Predictions of a model fitted to DFT for real and hypothetical materials (not calculations).

Zn migration by the vacancy mechanism in EuZn3 (P63/mmc) (path: the easiest) was studied in ML-r2SCAN on a learned potential's paths, where its E<sub>m</sub> equals 0.43 eV.
Within ML-r2SCAN, Sc<sub>3</sub>LaPo<sub>2</sub>O<sub>4</sub> (C2/m) is found to have a m<sub>e</sub>* of 1.34 mₑ.
Within an ML model of a learned potential, amorphous Si<sub>0.62</sub>Ta<sub>0.3</sub>Al<sub>0.08</sub>O<sub>1.81</sub>N<sub>0.2</sub> is found to have a density of 3.83 g/cm3.
Within ML-r2SCAN+rVV10, cubic SrTe (100) on a cubic MgRh<sub>2</sub>O<sub>4</sub> (110) substrate, coincidence cell 2 (remark: this method failed a lab check) is found to have a W<sub>sep</sub> of 1.54 J m-2.
NaCaAcSbP (Pna21) was studied in ML-r2SCAN+rVV10, where its m<sub>e</sub>* equals 0.49 mₑ.
Interstitial N in GaAlN2 (Pmc21) was studied in ML-HSE06 (remark: further charges may be stable), where its ε(+/0) − E<sub>v</sub> equals 2.20 eV.
Within ML-r2SCAN, Ru/AlGaN<sub>2</sub> (10-10) is found to have an interfacial energy of 3.03 J m-2.
Within ML-r2SCAN with HSE06 band edges, a Cl<sub>S</sub> center in cadmium beryllium sulfide (Cd<sub>3</sub>BeS<sub>4</sub>) (P-43m) (growth conditions giving the lowest defect formation energy) (remark: further charges may be stable) is found to have an energy of defect formation with the Fermi level at the gap centre of -0.08 eV.